Estimates, from a fitted model

# ML-estimated band gap [eV]; ML-estimated optical dielectric constant
HfSSe, 1.51, 7.9
RbHoSiS4, 3.57, 4.54
InAlS3, 2.85, 5.0
K2Ca2W3O12, 4.38, 3.01
La4O4S2.75Se0.25 [#38], 2.63, 5.4
Ba3MgO4, 4.45, 3.66
Mg0.5Ni0.5O, 4.09, 3.92
In1.84Cu0.16Se2.7, 1.34, 7.3